Surrogate-model predictions

| Compound | Space group | System | Method | Remark | Result |
|---|---|---|---|---|---|
| 2H-MoS2 | P63/mmc, #194 | complex formed by a substitutional F impurity at the S site and a substitutional P impurity at the Mo site | estimated HSE06 | shallow levels aren't counted | (-/0) charge transition level below the CBM 0.29 eV |
| m-HfO2 | - | complex formed by a substitutional Mo impurity at the Hf site and a Li interstitial defect | ML-estimated HSE06 | shallow levels aren't counted | (2-/0) charge transition level below the CBM 0.5 eV |
| BN | F-43m, #216 | complex formed by a substitutional Li impurity at the B site and a native N interstitial | ML-estimated HSE06 | shallow levels aren't counted | (-/0) charge transition level below the CBM 4.07 eV |
| monoclinic Ga2O3 | - | complex formed by a Ga antisite on the O site and a substitutional Ge impurity at the Ga site | ML-HSE06 | shallow levels aren't counted | (2+/4+) charge transition level below the CBM 2.13 eV |
| wurtzite AlN | P63mc, #186 | complex formed by a substitutional S impurity at the N site and a substitutional Y impurity at the Al site | ML-estimated HSE06 | shallow levels aren't counted | (-/0) charge transition level below the CBM 0 eV |
| HfZrO4 | Pc | In on Hf's site next to La on Zr's site, an ordered alloy | ML-predicted HSE06 | shallow levels aren't counted | donor ionization energy (0/+) 5.02 eV |
| monoclinic ZrO2 | P21/c, #14 | complex formed by a substitutional Ag impurity at the Zr site and a substitutional Ge impurity at the Zr site | surrogate HSE06 | shallow levels aren't counted | (5-/3-) charge transition level below the CBM 0.96 eV |
| rock-salt MgO | - | complex formed by a substitutional Al impurity at the Mg site and a substitutional Zr impurity at the Mg site | estimated HSE06 | shallow levels aren't counted | (2+/3+) charge transition level below the CBM 2.19 eV |
| zinc-blende ZnS | F-43m, #216 | complex formed by a substitutional Nb impurity at the Zn site and a substitutional Sn impurity at the Zn site | ML-predicted HSE06 | shallow levels aren't counted | (+/3+) charge transition level below the CBM 1.88 eV |
| 4H-SiC | - | complex formed by the C vacancy and a F interstitial defect | ML-predicted HSE06 | shallow levels aren't counted | (+/2+) charge transition level below the CBM 2.64 eV |
| rutile SnO2 | P42/mnm, #136 | complex formed by a substitutional Ag impurity at the Sn site and a H interstitial defect | estimated HSE06 | shallow levels aren't counted | (2-/-) charge transition level below the CBM 1.28 eV |
| α-quartz GeO2 | P3121 | Ta on Ge's site next to interstitial Co | estimated HSE06 | shallow levels aren't counted | (0/2+) charge transition level below the CBM 1.47 eV |
| alpha-Al2O3 | R-3c | As on Al's site next to Sn on Al's site | estimated HSE06 | shallow levels aren't counted | (3-/-) charge transition level below the CBM 1.66 eV |
| B4 ZnO | - | complex formed by the O vacancy and a native Zn interstitial | ML-estimated HSE06 | shallow levels aren't counted | (2+/4+) charge transition level below the CBM 2.11 eV |
| tetragonal SrTiO3 | I4/mcm | Zn on Ti's site next to interstitial C | ML-HSE06 | shallow levels aren't counted | (-/0) charge transition level below the CBM 0.83 eV |
| anatase (TiO2) | - | complex formed by a substitutional S impurity at the O site and the Ti vacancy | ML-HSE06 | shallow levels aren't counted | (3+/4+) charge transition level below the CBM 1.68 eV |
| hexagonal La2O3 | - | complex formed by a substitutional B impurity at the La site and a substitutional Si impurity at the La site | ML-HSE06 | shallow levels aren't counted | (-/+) charge transition level below the CBM 0.83 eV |
| 2H-WSe2 | P63/mmc, #194 | complex formed by a substitutional Ta impurity at the W site and a F interstitial defect | surrogate HSE06 | shallow levels aren't counted | (2-/-) charge transition level below the CBM 1.08 eV |
| zircon-type HfSiO4 | - | complex formed by a substitutional C impurity at the O site and a substitutional Ti impurity at the Si site | ML-estimated HSE06 | shallow levels aren't counted | (+/2+) charge transition level below the CBM 4.21 eV |
| C | Fd-3m, #227 | complex formed by a Cr interstitial defect and a Cu interstitial defect | ML-predicted HSE06 | shallow levels aren't counted | (+/2+) charge transition level below the CBM 3.98 eV |
| InGaZnO4 | P2/m, #10 | complex formed by a substitutional Hf impurity at the In site and a substitutional P impurity at the O site, long-range-ordered alloy | surrogate HSE06 | shallow levels aren't counted | (2+/4+) charge transition level below the CBM 1.93 eV |
| 3C-GaP | - | complex formed by the P vacancy and a K interstitial defect | ML-estimated HSE06 | shallow levels aren't counted | (0/2+) charge transition level below the CBM 1.44 eV |
| cuprite Cu2O | - | complex formed by a substitutional Cd impurity at the Cu site and the O vacancy | estimated HSE06 | shallow levels aren't counted | (-/0) charge transition level below the CBM 0.1 eV |
| rhombohedral LaAlO3 | - | complex formed by a substitutional Li impurity at the Al site and a substitutional Sn impurity at the La site | ML-predicted HSE06 | shallow levels aren't counted | (-/0) charge transition level below the CBM 4.45 eV |
| diamond cubic Si | Fd-3m, #227 | complex formed by a Cu interstitial defect and a N interstitial defect | ML-HSE06 | shallow levels aren't counted | (+/2+) charge transition level below the CBM 1.13 eV |
| wurtzite GaN | P63mc, #186 | complex formed by a substitutional Be impurity at the Ga site and a substitutional Si impurity at the N site | surrogate HSE06 | shallow levels aren't counted | (2+/4+) charge transition level below the CBM 2.44 eV |